ML-r²SCAN+rVV10, without spin-orbit coupling gives Sr3InAs3 [Pnma, orthorhombic] a mean electron effective mass of 0.28 m_e.
ML-r²SCAN+rVV10 predicts that C16H15I3Se2 [P-1, triclinic] has a mean electron effective mass of 2.73 m_e.
ML-r²SCAN+rVV10 predicts that C10H12N2O4Se [P-1] has a mean electron effective mass of 5.2 m_e.
ML-r²SCAN+rVV10 predicts that Ba2Li4Th2Cd2Te9S [P2/m, monoclinic] has a mean electron effective mass of 0.53 m_e.
ML-r²SCAN+rVV10 gives Li2LaP2S7 [I4/mmm, tetragonal] a mean electron effective mass of 1.31 m_e.
ML-r2SCAN gives SrPdCl6 [R-3, rhombohedral] a mean electron effective mass of 3.1 m_e.
ML-r2SCAN predicts that LaZrTaO6 [P-31c, trigonal] has a mean electron effective mass of 3.7 m_e.
ML-r2SCAN predicts that AgCdAsO4 [Pnma, orthorhombic] has a mean electron effective mass of 0.31 m_e.
ML-r2SCAN gives Rb2Zn2O3 [C2/m, monoclinic] a mean electron effective mass of 0.33 m_e.
ML-r²SCAN+rVV10 predicts that C8H5ClN2O6 [P-1] has a mean electron effective mass of 7.0 m_e.
ML-r²SCAN+rVV10 gives HgGaS2 [Pnma, orthorhombic] a mean electron effective mass of 0.40 m_e.
ML-r²SCAN+rVV10 gives Sr3RaS4 [P4/mmm, tetragonal] a mean electron effective mass of 0.44 m_e.
ML-r²SCAN+U gives BaTi2(P2O7)2 [C2/c] a mean electron effective mass of 12.0 m_e.
ML-r2SCAN gives MgHg(TeO4)2 [C2/m] a mean electron effective mass of 0.39 m_e.
ML-r²SCAN+rVV10 predicts that K2CdCl3I [Immm, orthorhombic] has a mean electron effective mass of 0.44 m_e.
ML-r2SCAN predicts that Mg10ZnO10(OH)F [R-3m, rhombohedral] has a mean electron effective mass of 0.51 m_e.
ML-r²SCAN+rVV10 predicts that Rb2Be2Te2Se [C2/m, monoclinic] has a mean electron effective mass of 0.57 m_e.
ML-r2SCAN gives MnIn2F6 [Pnma, orthorhombic] a mean electron effective mass of 0.79 m_e.
ML-r²SCAN, over all directions predicts that LuSmCu2O4 [R-3m, rhombohedral] has a mean electron effective mass of 0.74 m_e.
ML-r2SCAN gives Li4Cd2InVS8 [P2] a mean electron effective mass of 4.8 m_e.
ML-r2SCAN gives Ba3LaGaIr2O12 [R3m, rhombohedral] a mean electron effective mass of 3.4 m_e.
ML-r²SCAN+rVV10 gives K2H2IBrCl2 [P1, triclinic] a mean electron effective mass of 0.47 m_e.
ML-r²SCAN+U predicts that Fe2VO6 [Pnnm] has a mean electron effective mass of 3.1 m_e.
ML-r2SCAN predicts that Ag2HgGeOS3 [Cm] has a mean electron effective mass of 0.172 m_e.
ML-r²SCAN+rVV10 gives C12H12N4Te2S [P-1, triclinic] a mean electron effective mass of 3.2 m_e.
ML-HSE06 with spin-orbit coupling where it matters, over all directions predicts that Mn3Zn3GeSe4S3 [R-3, rhombohedral] has a mean electron effective mass of 0.82 m_e.
ML-r²SCAN+rVV10 predicts that Na3AlBr6 [R-3, rhombohedral] has a mean electron effective mass of 0.41 m_e.
ML-r²SCAN, over all directions predicts that Sr3Ca3As4S12 [P2/c] has a mean electron effective mass of 0.77 m_e.
ML-r2SCAN predicts that BiTbSeO6 [P-31c, trigonal] has a mean electron effective mass of 0.53 m_e.
ML-r²SCAN+rVV10 predicts that C13H14Br2O6 [P1, triclinic] has a mean electron effective mass of 7.9 m_e.
ML-r²SCAN+U predicts that ScCoSe3O10 [F222, orthorhombic] has a mean electron effective mass of 4.2 m_e.
ML-r2SCAN predicts that K2ZnCl2F2 [Cmce, orthorhombic] has a mean electron effective mass of 0.51 m_e.